Properties predicted by machine learning for real and hypothetical materials (not calculations)

Within ML-DFT-r2SCAN, FeSGe (Fddd) is found to have a single-crystal elastic constant C33 of 200 GPa. Within ML-DFT-r2SCAN, Ac(TeO3)Cl (Pm-3m, no. 221) (at 300 kelvin) is found to have a median τ_ph (heat carriers) of 4.4 ps.